Rough figures, taken from calculations and perturbed at random

crystal & symmetry & case & method & remark & result \\
\hline
rutile titania & - & vacancy-mediated chlorine diffusion on the oxygen sublattice, +3 charge state & approximate r2SCAN & - & migration barrier (in all three dimensions) 1.86 eV \\
zinc-blende boron nitride & - & pair made of substitutional magnesium on the boron site and hydrogen in an interstitial position (Mg$_{B}$–H$_{i}$) & approximate HSE06 & - & binding energy (positive if they attract) (Fermi level at the valence band's top) 1.26 eV \\
4H-silicon carbide & P6$_{3}$mc, No. 186 & pair made of substitutional chlorine on the carbon site and substitutional gallium on the silicon site (Cl$_{C}$–Ga$_{Si}$) & approximate HSE06 & - & binding energy (positive if they attract) (Fermi level at the conduction band's bottom) 0.65 eV \\
wurtzite gallium(III) nitride & - & migration of the palladium interstitial, +2 charge state, unpaired electrons: 2 & approximate r2SCAN & If the spin changes on the way, to 0 unpaired electrons, the barrier in r2SCAN could be as low as 0.41 eV; If the spin changes on the way, to 0 unpaired electrons, the barrier in HSE06 could be as low as 0.44 eV & migration barrier (within the (0 0 1) plane) 0.66 eV \\
monoclinic IGZO (InGaZnO$_{4}$) & P2/m, No. 10 & pair made of substitutional nitrogen on the oxygen site and a vacancy on the gallium sublattice (N$_{O}$–V$_{Ga}$), ordered alloy & approximate HSE06 & v_Ga can rearrange into a lower defect & binding energy (positive if they attract) (Fermi level at the conduction band's bottom) -0.96 eV \\
zinc-blende gallium(III) phosphide & F-43m, No. 216 & pair made of substitutional sulfur on the phosphorus site and a vacancy on the phosphorus sublattice (S$_{P}$–V$_{P}$) & approximate HSE06 & S_P–v_P(-2) can rearrange into a lower defect; S_P–v_P can rearrange into a lower defect; v_P(-3) can rearrange into a lower defect; v_P can rearrange into a lower defect; a lower state of v_P(-3) may be missing & binding energy (positive if they attract) (Fermi level at the conduction band's bottom) 1.25 eV \\
m-zirconium dioxide & - & pair made of substitutional hafnium on the zirconium site and substitutional nitrogen on the oxygen site (Hf$_{Zr}$–N$_{O}$) & approximate HSE06 & - & binding energy (positive if they attract) (Fermi level at the conduction band's bottom) 0.5 eV \\
hexagonal lanthana & P-3m1, No. 164 & vacancy on the oxygen sublattice (V$_{O}$) & approximate HSE06 & - & transition level above valence band (+2/+1) 3.91 eV \\
theta-aluminum oxide & - & pair made of substitutional hafnium on the aluminum site and substitutional silicon on the aluminum site (Hf$_{Al}$–Si$_{Al}$) & approximate HSE06 & - & binding energy (positive if they attract) (Hf_Al(-1) + Si_Al(-1) → Hf_Al–Si_Al(-2)) 1.7 eV \\
polar orthorhombic hafnia & Pca2$_{1}$, No. 29 & hafnium–oxygen divacancy (V$_{Hf}$–V$_{O}$) & approximate HSE06 & the host may rearrange around v_Hf–v_O(0); v_Hf can rearrange into a lower defect & binding energy (positive if they attract) (v_Hf(-2) + v_O(+2) → v_Hf–v_O(0)) 2.59 eV \\
HfZrO4 & Pc & Al on Hf's site next to N on O's site, an ordered alloy & approximate HSE06 & - & binding energy (positive if they attract) (between neutral defects) 2.32 eV \\
zinc-blende gallium antimonide & - & gallium–antimony divacancy (V$_{Ga}$–V$_{Sb}$) & approximate HSE06 & v_Sb can rearrange into a lower defect & binding energy (positive if they attract) (v_Ga(-3) + v_Sb(+1) → v_Ga–v_Sb(-2)) 1.83 eV \\
cubic Y2O3 & Ia-3 & Si on Y's site next to a vacancy of Y & approximate HSE06 & the host may rearrange around Si_Y–v_Y(-4); Si_Y–v_Y(-4) may not be converged & transition level above valence band (-2/-4) 5.62 eV \\
rock-salt magnesia & - & vacancy-mediated zinc diffusion on the magnesium sublattice, -2 charge state & approximate r2SCAN & 1 of the search's elastic bands or relaxations gave no result, which could hide a lower path & migration barrier (in all three dimensions) 2.17 eV \\
zinc-blende GaAs & F-43m & Cu on Ga's site & approximate HSE06 & - & transition level above valence band (-1/-2) 0.82 eV \\
diamond-cubic germanium & - & pair made of substitutional boron and substitutional boron (B$_{Ge}$–B$_{Ge}$) & approximate HSE06 & - & binding energy (positive if they attract) (Fermi level at the valence band's top) -1.09 eV \\